Predictions of a model fitted to DFT.

ML-r²SCAN shifted to the HSE06 gap gives Y₄NaK₃Se₈ in C2/c a predicted offset of the absorption onset above the band gap of 0.687 eV.